Rough figures, taken from calculations and perturbed at random.

For the conduction band step from In0.3125Al0.3125Ga0.375Sb to GaSb for In0.3125Al0.3125Ga0.375Sb/GaSb on GaSb(001), the approximate HSE06+SOC value is about -0.34 eV.
Approximate r2SCAN+rVV10 with HSE06 band edges valence band step from CH to AlOCl for CH on AlOCl (remark: this method failed a lab check: barrier for holes): -4.2 eV.
We report the approximate r2SCAN with HSE06 band edges p-type Schottky barrier height for the a-SiO2/Pt3Rh interface (remark: a learned potential made the glass; doubtful) as about 3.77 eV.
What does approximate DFT (r2SCAN) give for the free energy of grain boundary segregation of the Ru host with Ba solute at T = 850 K? -1.1 eV.
As for a bilayer with MoTeSe on top of PtSeTe, the conduction band step from PtSeTe to MoTeSe with approximate r2SCAN+rVV10 with HSE06 band edges comes out at -0.39 eV.
Method: approximate DFT (r2SCAN); property: lowest energy found relative to the nearest-neighbour configuration for defects 4.16 Å apart in charge state +1; structure: Ca on Al's site next to a vacancy of O in alpha-Al2O3 (R-3c); value: about 0.47 eV.
Note on vacancy-assisted diffusion of substitutional selenium on silicon sites in cubic SiC (F-43m, 3C, q=+1, unpaired electrons: 1): 3D migration energy barrier Em with approximate DFT (r2SCAN) is 6.3 eV.
